Formula & Symmetry & Method & ε$_2$ at 3 eV excluding the intraband (Drude) term \\
\hline
tetragonal Sm$_2$Pd$_4$PtP$_3$ & P$\bar{4}$m2 & ML-DFT (r2SCAN) & 10.5 \\
tetragonal Sr$_2$Ir$_4$Ge$_3$Sb & P$\bar{4}$m2 & ML-DFT (r2SCAN) & 8.9 \\